# Values estimated by a neural network for known or invented materials (not first-principles results)

formula  space group  case  functional  remark  result
TiSc₂Sb₂(131)  Cmmm, No. 65  -  ML-DFT (r2SCAN)  -  WF 3.9 eV
PbHf0.25Ge0.75O3/CaHf0.25Sn0.75O3 on LSAT(001)  -  -  an ML model of a dielectric-dependent hybrid with spin–orbit coupling  this method failed a lab check  barrier height for electrons going from PbHf₀.₂₅Ge₀.₇₅O₃ to CaHf₀.₂₅Sn₀.₇₅O₃ 1.4 eV
amorphous Si57Ta34Ti9 oxide  -  -  ML-DFT (r2SCAN)  a learned potential made the glass  formation energy -2.9 eV/atom
AlAs₂O₆  P6₃, No. 173  -  ML-DFT (r2SCAN)  without LO-TO splitting  top zone-centre optical mode 981 cm-1
W (110) deposited on TiB (210)  -  -  ML-r2SCAN+rVV10  this method failed a lab check  interfacial work of separation 5.1 J/m²
Al₄CaSrO₈  Imm2, No. 44  -  ML-hybrid DFT (HSE06)  -  high-frequency dielectric constant 2.8
InₓAl₁₋ₓP (x = 0.125)–InₓAl₁₋ₓAs (x = 0.125) heterointerface, coherently strained to (001)-oriented GaAs  -  -  ML-HSE06 with spin–orbit coupling  this method failed a lab check  barrier height for holes going from In₀.₁₂₅Al₀.₈₇₅P to In₀.₁₂₅Al₀.₈₇₅As -0.4 eV
Sr₄SeS₃  P4/mmm, No. 123  at 300 K  ML-r2SCAN+rVV10  -  lattice thermal conductivity without isotope scattering 9 W/m-K
HfTiO4  I41/a  -  ML-DFT (r2SCAN)  -  static ε_r 32
P4/nmm TaMoN(001) on Pnma Sr2Ge(001)  -  -  ML-r2SCAN+rVV10 with HSE06 band edges  this method failed a lab check  Schottky barrier height for electrons 0.5 eV
InSb–In₀.₃₇₅Al₀.₄₃₇₅Ga₀.₁₈₇₅As₀.₄₃₇₅Sb₀.₅₆₂₅ heterointerface, coherently strained to (001)-oriented InAs  -  -  ML-HSE06 with spin–orbit coupling  this method failed a lab check  barrier height for holes going from InSb to In₀.₃₇₅Al₀.₄₃₇₅Ga₀.₁₈₇₅As₀.₄₃₇₅Sb₀.₅₆₂₅ 0.7 eV
AlBaO₃(11-1)  C2/m, No. 12  -  ML-r2SCAN+rVV10  -  surface energy 0.8 J/m²
ScRh₃ contact to 6H-SiC (000-1)  -  -  ML-r2SCAN with HSE06 band edges  this method failed a lab check  Schottky barrier height for electrons 0.9 eV
NaScB₄H₁₆  Cmcm, No. 63  -  ML-DFT (r2SCAN)  -  electronic part of the relative permittivity at the r²SCAN level 2.4
amorphous Zr26W58S16  -  -  ML-r2SCAN with HSE06's shift  a learned potential made the glass; this method failed a lab check  estimated E_Tauc 2.9 eV
WSi₂ contact to CdSe (10-10)  -  -  ML-DFT (r2SCAN)  -  energy per unit interface area 2.0 J/m²